Surrogate-model predictions

A defect pair of an interstitial K atom and a missing C atom (K_i–V_C) in zinc-blende SiC was studied in surrogate HSE06 hybrid DFT, where its pairing energy (neutral defects, positive = bound) equals 1.47 eV.

Within estimated HSE06 hybrid DFT, P on N's site next to Te on N's site in wurtzite GaN (P63mc) is found to have a pairing energy (Fermi level in the middle of the gap, positive = bound) of 0.05 eV.

Within surrogate HSE06 hybrid DFT, In on Zr's site next to interstitial Co in monoclinic ZrO2 (P21/c) is found to have a pairing energy ((In_Zr-Co_i)[-] formed from In_Zr[-] + Co_i[0], positive = bound) of 0.3 eV.

A defect pair of Mn substituting for Hf and Fe substituting for Hf (MnHf–FeHf) in monoclinic HfO2 (P21/c) was studied in estimated HSE06 hybrid DFT (remark: shallow levels aren't counted), where its trap depth Ec − Et (5-/4-) equals 0.11 eV.

Within ML-estimated r2SCAN meta-GGA, the Fe–vacancy pair moving on the Al sublattice in corundum Al2O3 (R-3c) (1- charge state) is found to have a migration barrier of 2.66 eV.

A defect pair of Li substituting for Sn and F substituting for O (LiSn–FO) in rutile SnO2 was studied in ML-HSE06 hybrid DFT, where its pairing energy ((F_O-Li_Sn)[-] formed from F_O[+] + Li_Sn[2-], positive = bound) equals 1.79 eV.

Within ML-estimated HSE06 hybrid DFT, a defect pair of Hf substituting for Si and Cu substituting for Si (HfSi–CuSi) in low quartz (SiO2) is found to have a pairing energy ((Cu_Si-Hf_Si)[-] formed from Cu_Si[-] + Hf_Si[0], positive = bound) of 0.93 eV.

A defect pair of an O interstitial and Na substituting for Ga (O_i–Na_Ga) in monoclinic Ga2O3 was studied in surrogate HSE06 hybrid DFT, where its pairing energy ((Na_Ga-O_i)[+] formed from Na_Ga[0] + O_i[+], positive = bound) equals 1.59 eV.

Within surrogate HSE06 hybrid DFT, Ba on Zr's site next to interstitial Be in HfZrO4 (Pc) (an ordered alloy) (remark: shallow levels aren't counted) is found to have a trap level Et − Ev (0/2+) of 1.2 eV.